Estimates from a network trained on simulations for real and hypothetical materials (not first-principles results):

ML-DFT-r2SCAN predicts that the (0001) face of Ca6Ga2ClO8F (#156) has a surface formation energy of 0.15 J m-2.
ML-r2SCAN+rVV10 gives SnBNTe (#4) a rigidity modulus of 20.3 GPa.